# Machine-learning estimates for materials that may not exist (not simulated directly)

With ML-r2SCAN with HSE06 band edges, we obtain for the 6H-SiC(0001)–HfH2 interface (remark: this method failed a lab check) a barrier height ΦBn of 0.92 eV. With ML-r2SCAN with HSE06 band edges, we obtain for the In2AsP(001)–CoSn2 interface (remark: this method failed a lab check) a barrier height ΦBn of 0.00 eV. With ML-r2SCAN with HSE06 band edges, we obtain for Sr on GaN(000-1) (remark: this method failed a lab check) a barrier height ΦBn of 1.60 eV. With ML-r2SCAN with HSE06 band edges, we obtain for the Si(111)–Ti2Pd interface, with interfacial Sn (remark: this method failed a lab check) a barrier height ΦBn of 0.33 eV.